Machine-learning estimates for real and hypothetical materials (not calculations):

We ran ML-HSE on Rb2GeSi3O9 in Fm-3m and found that its n is 1.67.

We ran ML-HSE on MgTl2H8 in P-3m1 and found that its n is 2.06.

When Lu4Si6Bi4O25 in P-1 is calculated with ML-r2SCAN, of the electrons alone, at long wavelengths, the n is 1.97.

We ran ML-HSE on CdAg2SnSeS3 in P1 and found that its n is 2.48.

We ran ML-r2SCAN and r2SCAN+rVV10 on WMo2S6 in P3m1 and found that its n is 3.34.

We ran ML-HSE on Cs3SbSe3 in P213 and found that its n is 1.96.

We ran ML-r2SCAN and r2SCAN+rVV10 on Ag2AlBiTe4 in I-42m and found that its n is 3.30.

When Ga2CrMoO6 in C2/c is calculated with ML-r2SCAN+U and HSE06, the n is 2.06.